Calculated results with some random noise added

compound & symmetry & system & method & remark & result \\
\hline
wurtzite AlN & P63mc & Ge on Al's site next to a vacancy of N & approximate hybrid DFT (HSE06) & Ge_Al–v_N(+4) may not be converged; at or just beyond a band edge in HSE06 & ε(4+/3+) − Ev -0.66 eV \\
wurtzite GaN & P63mc & C on N's site next to Ca on Ga's site & approximate hybrid DFT (HSE06) & - & ε(1-/2-) − Ev 2.59 eV \\
monoclinic HfO2 & P21/c & La on Hf's site next to interstitial Cu & approximate hybrid DFT (HSE06) & - & ε(1+/0) − Ev 2.06 eV \\
HfZrO4 & Pc & Ga on Hf's site next to Sc on Hf's site, an ordered alloy & approximate hybrid DFT (HSE06) & the host may rearrange around Ga_Hf–Sc_Hf(0) & ε(0/2-) − Ev 0.9 eV \\